crystal, space group, theory, h⁺ polaron eff. mass [m₀]
orthorhombic CdSr2SbN, Cmc21, ML-r2SCAN+rVV10 and r2SCAN, 0.371
monoclinic GaCdAl2Sr2P5, P21, ML-r²SCAN, 0.70
triclinic PdTe6I2, P-1, ML-r2SCAN+rVV10 and r2SCAN, 0.61
HfGeO4, P2/c, ML-r²SCAN, 7.6